CsRbHgCl4 in I4mm was studied in ML-r2SCAN+rVV10, where its electron effective mass equals 0.49 electron masses. Fm-3m Ag(111) on F-43m GaP(110) was studied in ML-r2SCAN+rVV10 (remark: this method failed a lab check), where its work of separation equals 1.19 J/m². Within ML-r2SCAN+rVV10 with HSE06 band edges, CuGaS2 (110) with a SrAu2O4 (110) overlayer, coincidence cell 2 is found to have a valence offset (film less substrate) of -1.12 eV. Within ML-r2SCAN+rVV10, the monolayer MoS2/Pd (111) interface is found to have a unrelaxed work of separation of 1.46 J/m². CuAu(101) on Y2SiO5(−111) (X2 oxyorthosilicate structure) was studied in ML-r2SCAN+rVV10 (remark: this method failed a lab check), where its work of separation equals 0.94 J/m². BaSrSn in F-43m (temperature: 300) was studied in ML-r2SCAN+rVV10, where its mean lattice thermal conductivity with one isotope of each element at 300 K by the Boltzmann equation in r2SCAN equals 2.54 W/(m K). a film of Nb3Ge (110) on SnTe (110), coincidence cell 2 was studied in ML-r2SCAN+rVV10 (remark: this method failed a lab check), where its work of separation equals 2.78 J/m². CaGe2 on β-Ga2O3(001) was studied in ML-r2SCAN with HSE06 band edges (remark: this method failed a lab check), where its electron barrier equals 0.05 eV. Within ML-r2SCAN+rVV10, Nb9As2S2O9 in C2/m is found to have a bulk modulus of 128 GPa. Within ML-r2SCAN+U, Y2ScNbO7 in Imma (remark: without LO-TO splitting) is found to have a highest zone-center phonon of 842 cm⁻¹. Within ML-r2SCAN, Ca3Y2SiS4 in P2_1/c (remark: without LO-TO splitting) is found to have a highest zone-center phonon of 321 cm⁻¹. Within ML-r2SCAN, the (110) SrPd3P surface in P4mm is found to have a work function of 3.57 eV. Au2Ga deposited on Ga2AsSb (001) was studied in ML-r2SCAN, where its interface energy equals 0.36 J/m². Within ML-r2SCAN, SmLu3O6 in Ia-3 is found to have a shear modulus of 69 GPa. Within ML-r2SCAN+rVV10 with HSE06 band edges, the monolayer WS2/Tl (0001) interface (remark: this method failed a lab check) is found to have an electron barrier of 0.28 eV. Within ML-r2SCAN, a dilute Zr solute in Hf in P63/mmc is found to have a heat of solution from its element of 0.12 eV. Within an ML model of a dielectric-dependent hybrid + spin-orbit coupling, the interface of LaScO3 with YLuO3 grown on Ba0.5Sr0.5TiO3(001) (remark: this method failed a lab check) is found to have an electron barrier from the first layer into the second of 0.51 eV. amorphous SiO2/HfO2 with an oxide layer of 50% Nb and 50% Lu, at 10.9×10¹⁴ cations/cm² was studied in ML-r2SCAN (remark: a learned potential made the glass; this method failed a lab check; the HfO2 is largely crystalline), where its threshold shift equals -0.064 V. Within ML-r2SCAN, YTaO4 in P2/c is found to have an electronic permittivity of 4.31. Within ML-r2SCAN, Yb3Si5 deposited on SiGe (100) is found to have an interface energy of 0.80 J/m². Within ML-r2SCAN, a-HfO2 covered by Cr3Mo, with 7 O/nm² at the interface (remark: a learned potential made the glass) is found to have a unrelaxed work of separation of 2.83 J/m². Within ML-r2SCAN+rVV10 with HSE06 band edges, CdO (100) with a cubic CdS (110) overlayer is found to have a valence offset (film less substrate) of 0.30 eV. Within ML-r2SCAN, the (11-20) Mn9Be8Cu8Ag2 surface in P6_3mc is found to have a work function of 4.26 eV. β-Ga2O3/β-AlIn0.25Ga0.75O3 on β-Al1.25Ga0.75O3(−201) was studied in an ML model of a dielectric-dependent hybrid + spin-orbit coupling (remark: this method failed a lab check), where its electron barrier from the first layer into the second equals 0.61 eV.